Estimated by a model fitted to DFT

Within surrogate r2SCAN+rVV10, the Ni₃P(110) (I-4)/Ti(0001) (P6₃/mmc) interface is found to have a work of interfacial separation of 4.35 J/m².
the TiN(100) (Fm-3m)/CaO₂H₂(0001) (P-3m1) interface was studied in surrogate r2SCAN+rVV10 (remark: this method failed a lab check: work of separation), where its work of interfacial separation equals 0.71 J/m².
Fm-3m Ir(100) on P42/nmc Zn3P2(100) was studied in surrogate r2SCAN+rVV10 (remark: this method failed a lab check: work of separation), where its work of interfacial separation equals 3.74 J/m².
Within surrogate r2SCAN+rVV10, I4/mmm In(110) on P-4m2 InGaAs2(100) [zincblende (110)] (remark: this method failed a lab check: work of separation) is found to have a work of interfacial separation of 0.85 J/m².
Within surrogate r2SCAN+rVV10, the PdHg(110) (P4/mmm)/ZnTiO₃(0001) (R-3) interface (remark: this method failed a lab check: work of separation) is found to have a work of interfacial separation of 0.91 J/m².
Within surrogate r2SCAN+rVV10, Al(111) bonded to TiO₂(100) (rutile type) (remark: this method failed a lab check: a work of adhesion's change between two substrates) is found to have a work of separation (WoS) of 1.23 J/m².
the Co₂Al₉(001) (P2₁/c)/TiC(100) (Fm-3m) interface was studied in surrogate r2SCAN+rVV10, where its work of interfacial separation equals 2.86 J/m².
Within surrogate r2SCAN+rVV10, the V₃Si(111) (Pm-3n)/PdGa(111) (P2₁3) interface is found to have a work of interfacial separation of 4.43 J/m².
Within surrogate r2SCAN+rVV10, the BaCu₄S₃(010) (Cmcm)/HfSe₂(0001) (P-3m1) interface is found to have a work of interfacial separation of 0.52 J/m².
Within surrogate r2SCAN+rVV10, the BaSnF₆(11-20) (R-3)/RbSmS₂(0001) (R-3m) interface is found to have a work of interfacial separation of 0.29 J/m².
the TiSi₂(021) (Cmcm)/Sm(0001) (P6₃/mmc) interface was studied in surrogate r2SCAN+rVV10, where its work of interfacial separation equals 2.93 J/m².
Within surrogate r2SCAN+rVV10, P63/mmc Mg(0001) on P63/mmc Pm(0001) is found to have a work of interfacial separation of 1.6 J/m².
Within surrogate r2SCAN+rVV10, Rh(001) on TaN-ended Ta2N(−12−11) (ε-Fe2N structure) (remark: this method has passed no lab check, and failed one on pairs that react) is found to have a work of separation (WoS) of 5.67 J/m².
Within surrogate r2SCAN+rVV10, the Co₂FeAl(100) (Fm-3m)/TiAl₃(001) (I4/mmm) interface is found to have a work of interfacial separation of 5.62 J/m².
Within surrogate r2SCAN+rVV10, the Ni₃Se₂(01-12) (R32)/HoRh(100) (Pm-3m) interface is found to have a work of interfacial separation of 2.86 J/m².
the YNi₂(100) (Fd-3m)/Fe(100) (Im-3m) interface was studied in surrogate r2SCAN+rVV10, where its work of interfacial separation equals 3.43 J/m².
the SrMg(111) (Pm-3m)/CaTi₂O₄(010) (Cmcm) interface was studied in surrogate r2SCAN+rVV10, where its work of interfacial separation equals 1.76 J/m².
the TiRu(111) (Pm-3m)/Na₂Se(111) (Fm-3m) interface was studied in surrogate r2SCAN+rVV10 (remark: this method failed a lab check: work of separation), where its work of interfacial separation equals 0.93 J/m².
Within surrogate r2SCAN+rVV10, the SrF₂(111) (Fm-3m)/Ba₂PCl(0001) (R-3m) interface is found to have a work of interfacial separation of 0.2 J/m².
Fm-3m NiSi2(111) on I4/mmm NbGa3(001) was studied in surrogate r2SCAN+rVV10, where its work of interfacial separation equals 2.48 J/m².
the Cu₂CdSnTe₄(001) (I-42m)/MgGeAs₂(001) (I-42d) interface was studied in surrogate r2SCAN+rVV10, where its work of interfacial separation equals 0.94 J/m².
Within surrogate r2SCAN+rVV10, Ba(110) bonded to rock salt-type TiN(001) (remark: this method has passed no lab check, and failed one on pairs that react) is found to have a work of separation (WoS) of 0.93 J/m².
P6/mmm SrPd5(10-10) on P4/mmm TaRu(111) was studied in surrogate r2SCAN+rVV10, where its work of interfacial separation equals 4.89 J/m².
Al(111) on C(0001) (graphite structure) was studied in surrogate r2SCAN+rVV10 (remark: this method failed its lab check), where its work of separation (WoS) equals 0.22 J/m².